Output of a DFT surrogate for real and hypothetical materials (not first-principles results).

With ML-r²SCAN+U, we obtain for CsZnC₂N₂F₁₇ (P1̄) a widest phonon gap of 321 cm-1. Calculations on Bi₃SbS₆ (Pm) with ML-r2SCAN yield a widest phonon gap of 0 cm-1. Calculations on Sr₄NiVO₈ (Cmmm) with ML-r²SCAN+U yield a widest phonon gap of 16 cm-1. Calculations on Sr₆SeTe₅ (C2/m) with ML-r²SCAN+rVV10 yield a widest phonon gap of 0 cm-1.